These calculated values have been blurred a little, so none is exact

approximate HSE06 gives In(i)(+1) in SiGe [F-43m] (ordered zinc-blende) (remark: In r2SCAN the search met a form with two or more host atoms on other elements' sites, 1.3 eV under the path's top) a hopping barrier for long-range diffusion (in all three dimensions) of 1.93 eV.

approximate r2SCAN predicts that interstitial As atoms in charge state -1 in quartz-type GeO2 has an energy barrier for diffusion (excluding formation) (at least along [0 0 1]) of 1.27 eV.

approximate r2SCAN gives Sb_As–V_As pair in charge state +1 in AlAs (zinc-blende) (remark: The lowest form's or the saddle's largest moves, in the smaller cell and then in HSE06, add up to over 0.8 Å, so HSE06's value is less sure) an energy barrier for diffusion (excluding formation) (in all three dimensions) of 2.96 eV.

approximate r2SCAN gives vacancy-mediated Ge_Si (V_Si partner) with charge -1 in SiC [F-43m] (3C, unpaired electrons: 3) (remark: If the spin changes on the way, to 1 unpaired electrons, the barrier in r2SCAN could be as low as 3.52 eV; If the spin changes on the way, to 1 unpaired electrons, the barrier in HSE06 could be as low as 3.47 eV) a diffusion barrier (in all three dimensions) of 3.65 eV.